ML-r2SCAN+rVV10 gives R-3c Al2O3(01-12) on P6/mmm BaAg5(0001) (remark: this method failed a lab check) an ideal work of separation (W_sep) of 1.1 J/m².

ML-r2SCAN+rVV10 gives TmTl(100) grown on Ho(0001) (remark: this method failed a lab check) an ideal work of separation (W_sep) of 2.4 J/m².